compound	space group	case	functional	remark	result
CoSi2(110) grown on CaF2(111)	-	-	ML-r²SCAN+rVV10	this method failed a lab check	work of separation (WoS) 0.45 J/m2
monoclinic MgVSiO5	Cc	-	ML-r²SCAN+U	-	electron effective mass 2.9 m₀
Na(110)/wolframite-type ZnWO4(010)	-	-	ML-r²SCAN+rVV10 with HSE06 band edges	-	n-type Schottky barrier height 0.22 eV
B3 BeTe	-	interstitial Te (Te_{i}) diffusion, path: the easiest	ML-r²SCAN+rVV10 on a learned potential's paths	-	barrier height for migration 0.17 eV
hexagonal Ac2CoSiO6	P63/m	-	ML-r²SCAN+U	-	electron effective mass 9.2 m₀
cubic CsPoO3	Pm-3m	-	ML-r²SCAN	-	bulk modulus K 114 GPa
tetragonal Be2NF	I41/amd	(001) face, from the bulk band edges	ML-r²SCAN	-	IP 5.86 eV
orthorhombic Sr5Ga6O14	Cmc21	-	ML-HSE06	-	electronic dielectric constant 3.08